Neural-network predictions (not calculations)

ML-r²SCAN+rVV10 gives Ir(001) on BN(110) (zinc blende structure) (remark: this method failed a lab check) a work of separation (WoS) of 2.53 J/m2. ML-r²SCAN+rVV10 gives RuAl(110) on tugarinovite-structured MoO2(010) (remark: this method failed a lab check) a work of separation (WoS) of 2.11 J/m2. ML-r²SCAN+rVV10 predicts that Sb(0001) on C49-structured HfSi2(101) (remark: this method failed a lab check) has a work of separation (WoS) of 0.84 J/m2. ML-r²SCAN+rVV10 predicts that In(101) on C-ended tungsten carbide-structured WC(0001) (remark: this method failed a lab check) has a work of separation (WoS) of 2.89 J/m2. ML-r²SCAN+rVV10 gives Cu(111) on fluorite-structured ThO2(111) (remark: this method failed a lab check) a work of separation (WoS) of 0.94 J/m2. ML-r²SCAN+rVV10 gives CoAl(110) on SiO2(111) (α-cristobalite structure) (remark: this method failed a lab check) a work of separation (WoS) of 0.75 J/m2. ML-r²SCAN+rVV10 predicts that La(111) on rutile-structured MgF2(100) (remark: this method failed a lab check) has a work of separation (WoS) of 0.67 J/m2. ML-r²SCAN+rVV10 predicts that Re(0001) on Ti-ended Ti3SiC2(0001) (312 MAX structure) (remark: this method failed a lab check) has a work of separation (WoS) of 5.25 J/m2. ML-r²SCAN+rVV10 predicts that Cr(110) on FeB-structured TiSi(210) (remark: this method failed a lab check) has a work of separation (WoS) of 3.67 J/m2. ML-r²SCAN+rVV10 predicts that Rh(001) on ZnGa2O4(001) (spinel structure) (remark: this method failed a lab check) has a work of separation (WoS) of 1.59 J/m2. ML-r²SCAN+rVV10 predicts that Cr(110) on wurtzite-structured AlN(10−10) (remark: this method failed a lab check) has a work of separation (WoS) of 2.84 J/m2. ML-r²SCAN+rVV10 predicts that W(110) on B-ended aluminium diboride-structured TaB2(0001) (remark: this method failed a lab check) has a work of separation (WoS) of 5.20 J/m2. ML-r²SCAN+rVV10 predicts that Pb(001) on Si-ended caesium chloride-structured RuSi(111) (remark: this method failed a lab check) has a work of separation (WoS) of 1.46 J/m2. ML-r²SCAN+rVV10 predicts that K(110) on In2O3(110) (bixbyite type) (remark: this method failed a lab check) has a work of separation (WoS) of 1.26 J/m2. ML-r²SCAN+rVV10 predicts that Sb(0001) on TiO2(110) (brookite structure) (remark: this method failed a lab check) has a work of separation (WoS) of 0.32 J/m2. ML-r²SCAN+rVV10 predicts that Zn(0001) on FeSi-structured CoSi(001) (remark: this method failed a lab check) has a work of separation (WoS) of 2.02 J/m2. ML-r²SCAN+rVV10 predicts that Cu3Au(111) on HfO2(111) (baddeleyite structure) (remark: this method failed a lab check) has a work of separation (WoS) of 0.90 J/m2. ML-r²SCAN+rVV10 gives Pd(111) on rock salt-structured KBr(110) (remark: this method failed a lab check) a work of separation (WoS) of 0.66 J/m2. ML-r²SCAN+rVV10 predicts that CuAu(101) on rock salt-structured VN(110) (remark: this method failed a lab check) has a work of separation (WoS) of 2.44 J/m2. ML-r²SCAN+rVV10 predicts that RuAl(110) on CaZrO3(001) (orthorhombic perovskite structure) (remark: this method failed a lab check) has a work of separation (WoS) of 1.54 J/m2. ML-r²SCAN+rVV10 predicts that La(111) on MnP-structured PtSi(111) (remark: this method failed a lab check) has a work of separation (WoS) of 3.28 J/m2. ML-r²SCAN+rVV10 predicts that W(110) on delafossite-structured PtCoO2(01−12) (remark: this method failed a lab check) has a work of separation (WoS) of 3.68 J/m2. ML-r²SCAN+rVV10 predicts that Pb(111) on matlockite-structured BiOCl(001) (remark: this method failed a lab check) has a work of separation (WoS) of 0.28 J/m2. ML-r²SCAN+rVV10 predicts that Ni(001) on Ti-ended Mn5Si3-structured Ti5Si3(0001) (remark: this method failed a lab check) has a work of separation (WoS) of 4.45 J/m2.